Surrogate-model predictions

Calculations on C2/m TaTe2(20-1) on P4/nmm CaHBr(001) with surrogate r2SCAN+rVV10 (remark: this method failed a lab check: work of separation) yield a work of separation W_sep of 0.21 J m⁻².
Calculations on Im-3m V(100) on I4mm Pb2ZrTiO6(110) [perovskite (100)] with surrogate r2SCAN+rVV10 (remark: this method failed a lab check: work of separation) yield a work of separation W_sep of 3.13 J m⁻².
Calculations on R-3m Pt2Te3(0001) on Fm-3m VN(100) with surrogate r2SCAN+rVV10 yield a work of separation W_sep of 0.73 J m⁻².
Calculations on TbZn(111) on a PdAs₂(111) substrate with surrogate r2SCAN+rVV10 yield a work of separation W_sep of 3.54 J m⁻².
Calculations on Ba₃P₂O₈(011̄5) on a Sr₃P₂O₈(011̄5) substrate with surrogate r2SCAN+rVV10 yield a work of separation W_sep of 1.77 J m⁻².
With surrogate r2SCAN+rVV10, we obtain for Nb₅Si₃(110) on a Sn(110) substrate a work of separation W_sep of 2.97 J m⁻².
Calculations on Pm-3n Mo3Ga(110) on Fm-3m Ag(110) with surrogate r2SCAN+rVV10 yield a work of separation W_sep of 3.33 J m⁻².
With surrogate r2SCAN+rVV10, we obtain for HfW₂(110) on a cubic ZrO₂(110) substrate (remark: this method failed a lab check: work of separation) a work of separation W_sep of 2.86 J m⁻².
Calculations on Pb(100) on a Li₂CeP₂(0001) substrate with surrogate r2SCAN+rVV10 (remark: this method failed a lab check: work of separation) yield a work of separation W_sep of 0.56 J m⁻².
With surrogate r2SCAN+rVV10, we obtain for SrTl(100) on a Bi₂GeO₅(110) substrate (remark: this method failed a lab check: work of separation) a work of separation W_sep of 2.1 J m⁻².
Calculations on TiN(100) on a ThOS(001) substrate with surrogate r2SCAN+rVV10 (remark: this method failed a lab check: work of separation) yield a work of separation W_sep of 0.81 J m⁻².
Calculations on the fluorite-type CdF₂(110)–Cd(0001) interface with surrogate r2SCAN+rVV10 (remark: this method failed a lab check: a work of adhesion's change between two substrates) yield a work of separation W_sep of 0.72 J m⁻².